| Crystal | Method | Remark | Separation work [J/m²] |
|---|---|---|---|
| PrH<sub>2</sub> (111) with a BaAl<sub>2</sub>Te<sub>4</sub> (100) overlayer | ML-r2SCAN+rVV10 | this method failed a lab check | 0.62 |